Calculated results with some random noise added

4H-silicon carbide in P6₃mc, Ti–O defect pair (Ti_Si–O_C) by approximate HSE06 hybrid DFT => binding energy E_b (O_C• + Ti_Si× -> (O_C-Ti_Si)•, positive if bound) 1.87 eV